formula	symmetry	case	theory	remark	result
Mo4PbW3Se16	#164	-	ML-HSE	-	estimated band gap 1.09 eV
amorphous Ta0.58Al0.42O2.08	-	-	ML-r²SCAN+rVV10	a learned potential made the glass	density 6.22 g/cm³
Nb3N2	I4/mmm	-	ML-r²SCAN	-	shear modulus 129 GPa
Zr8B24Ru3Rh	#65	-	ML-r²SCAN	-	shear modulus 193 GPa
Sr3Rh4Cu4	#217	-	ML-r²SCAN	-	estimated band gap 0.00 eV
Co2P3O10	#2	-	ML-r²SCAN+U+rVV10	-	bulk modulus 43.2 GPa
CuMoO4	#13	at 300 K	ML-r²SCAN	-	isotopically pure lattice thermal conductivity 5.8 W/(m K)
cubic CdTe (100) with an orthorhombic CuTe (001) overlayer	-	-	ML-r²SCAN+rVV10 with HSE06 band edges	this method failed a lab check	electron barrier 1.02 eV
Zn	Fm-3m	dilute Cu solute	ML-r²SCAN	-	heat of solution from its element 0.06 eV
a-SiO2/(Ac,Ti)Ox/a-HfO2 (Ac:Ti = 75:25 in the interlayer)	-	-	ML-r²SCAN	a learned potential made the glass; this method failed a lab check; the HfO2 is largely crystalline	threshold shift -0.493 V
Ca3Hf/a-HfO2 interface	-	-	ML-r²SCAN	a learned potential made the glass	unrelaxed work of separation 3.02 J/m²
Sr4As2O3S6	#45	-	ML-HSE	-	estimated band gap 3.12 eV
LiSrAsS3	#7	temperature: 300	ML-r²SCAN+D4	-	mean lattice thermal conductivity with one isotope of each element at 300 K by the Boltzmann equation in r2SCAN 0.91 W/(m K)
Sr2Y2Hf15P7Pd14	#123	Hf_Pd–Pd_Hf double antisite, charge: 0	ML-r²SCAN	-	energy to exchange two nearby atoms 1.56 eV
Sr3N2(111) surface	#206	-	ML-r²SCAN	-	ionization potential 1.99 eV
Y3Mg40V2	#71	-	ML-r²SCAN	-	bulk modulus 41.2 GPa